A fitted model's guesses for materials that may not exist (not first-principles results).

Within ML-HSE06, H5C6N5O7F4 in Cm, #8 is found to have a predicted Eg of 4.69 eV.

Within ML-r2SCAN, the CaZn8Mo9Au3(010) surface in Pm, #6 is found to have a r2SCAN-calculated oxygen adsorption energy ΔE_O of -0.73 eV.

gold in copper at 500 K was studied in ML-r2SCAN, where its GB segregation free energy equals -0.33 eV.

Within ML-HSE06, on the structure from r2SCANh, CdMg3Si4As8 in P-4 is found to have an optical dielectric constant ε∞ calculated with HSE06 of 8.9.

The Sr–Sn antisite pair in SrIr4Sn6 in Pbam, #55 (charge: 0) was studied in ML-r2SCAN, where its formation energy of a pair of neighbouring anti-site defects equals 2.16 eV.

La2O3-SiO2-Al2O3 glass (molar ratio 30.7:54:15.3) was studied in ML-r2SCAN (remark: a learned potential made the glass), where its predicted gap with tail states equals 4.46 eV.

the single-layer WSe2/Be0.9Ba0.1O0.86N0.1 interface was studied in ML-r2SCAN with hybrid band edges (remark: a learned potential made the glass; this method failed a lab check), where its conduction band offset (Be0.9Ba0.1O0.86N0.1 relative to WSe2) equals 3.19 eV.

Within ML-r2SCAN+rVV10, C45Si38N12O5 glass (2.469 g/cm3) (remark: a learned potential made the glass) is found to have a Young's modulus E of 192 GPa.

Cd3HgB4Rh12 in P4/mmm, #123 was studied in ML-r2SCAN, quasi-harmonic to first order, where its mean linear thermal expansion coefficient at 300 K from r2SCAN equals 10.1 ppm/K.

Within ML-r2SCAN, Ba2MgZn2 in P4/mbm is found to have a formation enthalpy of -0.10 eV/atom.

Within ML-r2SCAN+rVV10, the Ga2O3 (100) (β-gallia type)/Ni (111) interface (remark: this method failed a lab check) is found to have an ideal work of separation (W_sep) of 1.05 J/m^2.

the La3TaO7 (110)/Ag2SeO4 (011) interface was studied in ML-r2SCAN+rVV10 (remark: this method failed a lab check), where its separation work equals 1.31 J/m^2.

Within ML-r2SCAN and HSE06, BaCu3O4 in Cmmm, #65 is found to have a static relative permittivity of 10.3.

Within ML-r2SCAN, the Cr3Mo–HfO2 interface (remark: a learned potential made the glass) is found to have an unrelaxed work of separation of 2.99 J/m^2.

Sr0.5Pb0.5Hf0.75Sn0.25O3/LaLuO3 on PbSnO3(001) was studied in an ML model of a dielectric-dependent hybrid + spin-orbit coupling (remark: this method failed a lab check), where its ΔEc (LaLuO3 relative to Sr0.5Pb0.5Hf0.75Sn0.25O3) equals 2.19 eV.

Sn in W at 450 K was studied in ML-r2SCAN, where its GB segregation free energy equals -1.55 eV.

Within ML-r2SCAN+rVV10, YScBi2S6 in P21/m is found to have a bulk modulus B of 49.7 GPa.

MgMn2O4 in Cc, #9 was studied in ML-r2SCAN+U (remark: without LO-TO splitting), where its highest-frequency Γ mode without LO–TO splitting equals 659 cm-1.

Within ML-r2SCAN+rVV10, the Si-terminated FeSi-structured CoSi (111)/Ru (0001) interface (remark: this method failed a lab check) is found to have an ideal work of separation (W_sep) of 4.33 J/m^2.

Within an ML model of a dielectric-dependent hybrid + spin-orbit coupling, the β-Al0.25In0.25Ga1.5O3–β-(Al0.375Ga0.625)2O3 heterointerface (substrate: β-AlGaO3(010)) (remark: this method failed a lab check) is found to have a ΔEc (β-Al0.75Ga1.25O3 relative to β-Al0.25In0.25Ga1.5O3) of 0.89 eV.

the Ba2RuO3(114) surface in Immm, #71 (from the bulk band edges) was studied in ML-HSE06, where its IP equals 3.12 eV.

amorphous Si83Sc17 oxide was studied in ML-r2SCAN (remark: a learned potential made the glass), where its ΔEf equals -3.02 eV/atom.

Within ML-HSE06 + spin-orbit coupling, the InAs–InAlAs (81.25% In) heterointerface (substrate: GaAs(001)) (remark: this method failed a lab check) is found to have a ΔEc (In0.8125Al0.1875As relative to InAs) of 0.30 eV.

Within ML-r2SCAN+rVV10, Al2O3-SiO2-La2O3 glass (molar ratio 42.4:48.5:9.1) (remark: a learned potential made the glass) is found to have a Young's modulus E of 101 GPa.